Surrogate-model predictions

crystal; theory; remark; work of separation W_sep [J/m²]
R-3m Ba2PCl(01-12) on F-43m GaP(111)B; ML-predicted r2SCAN+rVV10; -; 1.12
film of cubic PtIn₂(110) on orthorhombic Ba₂ZnAs₂(010); ML-predicted r2SCAN+rVV10; this method failed a lab check: work of separation; 0.87
film of cubic Fe(110) on monoclinic HfS₃(001); ML-predicted r2SCAN+rVV10; this method failed a lab check: work of separation; 2.22
film of orthorhombic Cu₃Al(100) on monoclinic In₂Ge₂O₇(010); ML-predicted r2SCAN+rVV10; this method failed a lab check: work of separation; 2.08
film of hexagonal Tl(10-11) on cubic GaSb(110); ML-predicted r2SCAN+rVV10; this method failed a lab check: work of separation; 0.61
I41/a CaZnF4(001) on Pbcn CaNb2O6(010); ML-predicted r2SCAN+rVV10; -; 1.27
P6/mmm HfB2(0001) on P63mc CdSe(0001)B; ML-predicted r2SCAN+rVV10; this method failed a lab check: work of separation; 3.07
film of cubic ScPd₃(110) on cubic LaS(100); ML-predicted r2SCAN+rVV10; -; 2.33
film of TaN(10-11) [P-6m2] on orthorhombic TaNi₃(010); ML-predicted r2SCAN+rVV10; -; 4.7
film of tetragonal NbAs(001) on cubic Rh(111); ML-predicted r2SCAN+rVV10; -; 5.64
film of trigonal TiS₂(0001) on cubic GaSb(110); ML-predicted r2SCAN+rVV10; -; 0.37
film of rhombohedral Sr₃V₂O₈(0001) on rhombohedral La₄Ti₃O₁₂(01-12); ML-predicted r2SCAN+rVV10; -; 1.73
film of cubic HfIr₃(111) on cubic ScRh₃(111); ML-predicted r2SCAN+rVV10; -; 5.39
film of cubic ScS(100) on tetragonal Mo₅Si₃(110); ML-predicted r2SCAN+rVV10; -; 1.82
film of cubic YPd₃(100) on rhombohedral NiS(02-21); ML-predicted r2SCAN+rVV10; -; 2.49
film of cubic LaMg₂(111) on cubic AcH₂(111); ML-predicted r2SCAN+rVV10; -; 1.18